These calculated values have been blurred a little, so none is exact

Within approximate DFT (r2SCAN), vacancy-mediated N diffusion on the O sublattice in Y2O3 (Ia-3) (bixbyite, +1 charge state) is found to have a migration barrier for 3D diffusion of 1.44 eV.
Within approximate DFT (r2SCAN), diffusion of interstitial Cu in La2O3 (P-3m1) (hexagonal, +2 charge state, unpaired electrons: 1) (remark: The lowest form's or the saddle's largest moves, in the smaller cell and then in HSE06, add up to over 0.8 Å, so HSE06's value is less sure) is found to have a migration energy in the (0 0 1) plane of 0.48 eV.
Diffusion of interstitial Ca in Al2O3 (R-3c) (corundum, +2 charge state) was studied in approximate DFT (r2SCAN), where its migration barrier for 3D diffusion equals 2.54 eV.
Within approximate DFT (r2SCAN), diffusion of interstitial C in ZrO2 (P2_1/c) (monoclinic, +4 charge state) is found to have a ΔEm ([0 0 1] direction) of 0.75 eV.